Within ML-r2SCAN meta-GGA, non-crystalline La0.35Al0.34Si0.31O1.655 (remark: a learned potential made the glass) is found to have a predicted energy gap including band tails of 4.38 eV. Within ML-r2SCAN+D3, amorphous Ga15Sb12Si6Se42Te25 (remark: a learned potential made the glass) is found to have a predicted Eg excluding tail states of 1.39 eV. Within ML-r2SCAN meta-GGA, non-crystalline Si0.7Mg0.3OxNy (N/(N+O) = 0.32) (remark: a learned potential made the glass) is found to have a predicted energy gap including band tails of 3.44 eV. Within ML-r2SCAN meta-GGA, non-crystalline Si0.96Ti0.04OxNy (N/(N+O) = 0.16) (remark: a learned potential made the glass) is found to have a predicted energy gap including band tails of 2.65 eV. non-crystalline Al0.56Si0.44OxNy (N/(N+O) = 0.06) was studied in ML-HSE06 hybrid DFT (remark: a learned potential made the glass), where its predicted energy gap including band tails equals 4.94 eV. Within ML-r2SCAN meta-GGA, amorphous Si62Sc38 oxynitride with 23% N (remark: a learned potential made the glass) is found to have a predicted energy gap including band tails of 3.31 eV. non-crystalline S11Se62Si27 was studied in ML-HSE06 hybrid DFT (remark: a learned potential made the glass), where its predicted Eg excluding tail states equals 3.03 eV. Within ML-r2SCAN+D3, amorphous Sb17S17Te46Ga20 (remark: a learned potential made the glass) is found to have a predicted Eg excluding tail states of 1.21 eV. non-crystalline Ga17Ge18S54Si11 was studied in ML-r2SCAN+D3 (remark: a learned potential made the glass), where its predicted Eg excluding tail states equals 1.98 eV. Within ML-r2SCAN meta-GGA, amorphous As95Y5 oxide (remark: a learned potential made the glass) is found to have a predicted energy gap including band tails of 3.24 eV. non-crystalline Si0.48Ta0.3Y0.22OxNy (N/(N+O) = 0.4) was studied in ML-HSE06 hybrid DFT (remark: a learned potential made the glass), where its predicted energy gap including band tails equals 3.60 eV. Within ML-HSE06 hybrid DFT, amorphous Al56Si24Y20 oxide (remark: a learned potential made the glass) is found to have a predicted energy gap including band tails of 5.50 eV. Within ML-HSE06 hybrid DFT, amorphous Si68Sr26Y6 oxide (remark: a learned potential made the glass) is found to have a predicted energy gap including band tails of 5.51 eV. Within ML-r2SCAN meta-GGA, non-crystalline Si0.62La0.38OxNy (N/(N+O) = 0.26) (remark: a learned potential made the glass) is found to have a predicted energy gap including band tails of 3.40 eV. amorphous Sr46As39Y15 oxide was studied in ML-r2SCAN meta-GGA (remark: a learned potential made the glass), where its predicted energy gap including band tails equals 3.73 eV. Within ML-HSE06 hybrid DFT, amorphous Al50La37Sb13 oxide (remark: a learned potential made the glass) is found to have a predicted energy gap including band tails of 4.91 eV. non-crystalline Si0.56La0.32Ta0.07Ti0.05O1.875 was studied in ML-HSE06 hybrid DFT (remark: a learned potential made the glass), where its predicted energy gap including band tails equals 5.17 eV. non-crystalline Ge29S45Se16Ta10 was studied in ML-r2SCAN+D3 (remark: a learned potential made the glass), where its predicted Eg excluding tail states equals 1.85 eV. Within ML-HSE06 hybrid DFT, non-crystalline Sb37Se35Te28 (remark: a learned potential made the glass) is found to have a predicted Eg excluding tail states of 1.48 eV. amorphous Se87Al9Mg4 oxide was studied in ML-r2SCAN meta-GGA (remark: a learned potential made the glass), where its predicted energy gap including band tails equals 3.10 eV. Within ML-r2SCAN meta-GGA, non-crystalline GeOxNy (N/(N+O) = 0.4) (remark: a learned potential made the glass) is found to have a predicted energy gap including band tails of 2.47 eV. Within ML-HSE06 hybrid DFT, amorphous As78Y14Nb8 oxynitride with 21% N (remark: a learned potential made the glass) is found to have a predicted energy gap including band tails of 3.34 eV. non-crystalline Si0.56Al0.42Sc0.02O1.78 was studied in ML-r2SCAN meta-GGA (remark: a learned potential made the glass), where its predicted energy gap including band tails equals 4.55 eV. Within ML-r2SCAN+D3, amorphous Ge35Se65 (remark: a learned potential made the glass) is found to have a predicted Eg excluding tail states of 1.61 eV.